Estimates for ideal, clean interfaces

ML-estimated r2SCAN+rVV10 predicts that a WN (10-10) (P-6m2)/HfRu (110) (Pm-3m) stack has a work of separation of 3.1 J/m2.
ML-estimated r2SCAN+rVV10 gives a TiB (101) (Pnma)/RhTe (10-10) (P6_3/mmc) stack a work of separation of 3.6 J/m2.
ML-estimated r2SCAN+rVV10 gives a TeO2 (101) (P4_12_12)/SrCaSi (100) (Pnma) stack a work of separation of 2.4 J/m2.
ML-estimated r2SCAN+rVV10 gives a Pd (100) (Fm-3m)/BiTaO4 (010) (Pnna) stack (remark: this method failed a lab check: work of separation) a work of separation of 0.8 J/m2.
ML-estimated r2SCAN+rVV10 predicts that a MnF2 (100) (P4_2/mnm)/AlF3 (0001) (R-3c) stack has a work of separation of 1 J/m2.
ML-estimated r2SCAN+rVV10 gives a Th (111) (Fm-3m)/BaMg2Sb2 (10-11) (P-3m1) stack (remark: this method failed a lab check: work of separation) a work of separation of 1.1 J/m2.
ML-estimated r2SCAN+rVV10 predicts that a Hf2Te (001) (C2/m)/CoSi2 (111) (Fm-3m) stack has a work of separation of 1.5 J/m2.
ML-estimated r2SCAN+rVV10 gives an Ag3PS4 (010) (Pmn2_1)/LiC (112) (Immm) stack a work of separation of 0.5 J/m2.